Estimated by a model fitted to DFT

## wurtzite GaN [P63mc], Si on Ga's site next to Sr on Ga's site
estimated HSE06 hybrid DFT results
binding energy (positive if they attract) (Si_Ga(+1) + Sr_Ga(0) → Si_Ga–Sr_Ga(+1)): 0.45 eV

## ferroelectric orthorhombic hafnium(IV) oxide, sodium-titanium pair (Naᵢ–Ti_Hf)
surrogate HSE06 hybrid DFT results
remark: shallow levels aren't counted
transition level below conduction band (0/-1): 1.14 eV

## zinc monoxide, nickel-magnesium pair (Ni_Zn–Mg_Zn)
surrogate HSE06 hybrid DFT results
remark: shallow levels aren't counted
transition level above valence band (+2/+1): 0.04 eV

## 4H-carborundum, sodium-fluorine pair (Naᵢ–F_Si)
ML-estimated HSE06 hybrid DFT results
binding energy (positive if they attract) (between neutral defects): 2.87 eV

## theta-Al2O3 [C2/m], vacancy of O next to interstitial K
surrogate HSE06 hybrid DFT results
binding energy (positive if they attract) (v_O(+2) + K_i(+1) → v_O–K_i(+3)): -0.62 eV

## 2H-WSe2 [P63/mmc], Si on Se's site next to Sr on W's site
ML-HSE06 hybrid DFT results
binding energy (positive if they attract) (Si_Se(-1) + Sr_W(-1) → Si_Se–Sr_W(-2)): 0.6 eV

## hexagonal La2O3 [P-3m1], Ga on O's site next to interstitial Cl
ML-predicted HSE06 hybrid DFT results
binding energy (positive if they attract) (Ga_O(-1) + Cl_i(-1) → Ga_O–Cl_i(-2)): 0.73 eV

## ordered Hf₀.₅Zr₀.₅O₂ [Pc], titanium-carbon pair (Ti_Hf–C_Hf), an ordered alloy
ML-estimated HSE06 hybrid DFT results
binding energy (positive if they attract) (C_Hf(+2) + Ti_Hf(0) → C_Hf–Ti_Hf(+2)): 0.62 eV

## m-zirconium(IV) oxide, fluorine-arsenic pair (Fᵢ–As_Zr)
surrogate HSE06 hybrid DFT results
binding energy (positive if they attract) (Fermi level at the conduction band's bottom): -0.16 eV

## elemental silicon, nickel-platinum pair (Niᵢ–Pt_Si)
surrogate HSE06 hybrid DFT results
remark: shallow levels aren't counted
transition level above valence band (+1/0): 0.25 eV

## diamond-cubic carbon [Fd-3m], diffusion of interstitial zirconium, q = +1
surrogate r2SCAN meta-GGA results
migration barrier: 2.49 eV

## zinc-blende GaAs [F-43m], F on As's site next to interstitial Ni
ML-predicted HSE06 hybrid DFT results
binding energy (positive if they attract) (Fermi level at mid-gap): 0.63 eV

## indium gallium zinc oxide [P2/m], tantalum-aluminum pair (Ta_In–Al_Ga), an ordered alloy
estimated HSE06 hybrid DFT results
binding energy (positive if they attract) (between neutral defects): 0.04 eV

## 2H-MoS2 [P63/mmc], Ga on Mo's site next to Nb on Mo's site
ML-predicted HSE06 hybrid DFT results
remark: shallow levels aren't counted
transition level above valence band (-2/-3): 0.96 eV

## rutile (titanium(IV) oxide), sodium-gallium pair (Naᵢ–Ga_Ti)
estimated HSE06 hybrid DFT results
remark: shallow levels aren't counted
transition level above valence band (+1/0): 0.3 eV

## aluminium nitride, phosphorus-hafnium pair (P_N–Hf_Al)
ML-HSE06 hybrid DFT results
binding energy (positive if they attract) (Fermi level at mid-gap): -0.03 eV

## hafnon (hafnium(IV) silicate), titanium-magnesium pair (Ti_Hf–Mg_Hf)
estimated HSE06 hybrid DFT results
binding energy (positive if they attract) (Mg_Hf(+1) + Ti_Hf(0) → Mg_Hf–Ti_Hf(+1)): 0.19 eV

## germanium, cobalt-boron pair (Co_Ge–B_Ge)
estimated HSE06 hybrid DFT results
binding energy (positive if they attract) (B_Ge(-1) + Co_Ge(0) → B_Ge–Co_Ge(-1)): 0.06 eV

## hexagonal germanium(IV) oxide, arsenic-silver pair (As_O–Ag_Ge)
ML-estimated HSE06 hybrid DFT results
remark: shallow levels aren't counted
transition level below conduction band (+2/0): 3.03 eV

## aluminium arsenide, diffusion of interstitial oxygen, q = 0
estimated r2SCAN meta-GGA results
migration barrier: 2.06 eV

## cubic diindium trioxide, phosphorus-gallium pair (P_O–Ga_In)
ML-predicted HSE06 hybrid DFT results
binding energy (positive if they attract) (Ga_In(0) + P_O(+3) → Ga_In–P_O(+3)): 1.28 eV

## boron nitride [F-43m], hafnium-calcium pair (Hf_B–Ca_B)
estimated HSE06 hybrid DFT results
binding energy (positive if they attract) (Ca_B(+1) + Hf_B(+1) → Ca_B–Hf_B(+2)): 0.59 eV

## β-Ga2O3 [C2/m], Sn on Ga's site next to Te on O's site
ML-estimated HSE06 hybrid DFT results
binding energy (positive if they attract) (Sn_Ga(+1) + Te_O(+2) → Sn_Ga–Te_O(+3)): -0.98 eV

## zinc-blende InP [F-43m], Cl on P's site next to Re on In's site
ML-estimated HSE06 hybrid DFT results
binding energy (positive if they attract) (Cl_P(0) + Re_In(0) → Cl_P–Re_In(0)): 0.79 eV